Surrogate-model predictions for real and hypothetical materials (not calculations):

Q: What does ML-r2SCAN+U give for manganese cobalt oxide (Mn₂Co₂O₇) in C2/m?
A: The average electron effective mass is 1.8 mₑ.

Task: estimate the ML-r2SCAN+rVV10 result for Ba2CaTe3 in Fddd.
Answer: average electron effective mass 0.4 mₑ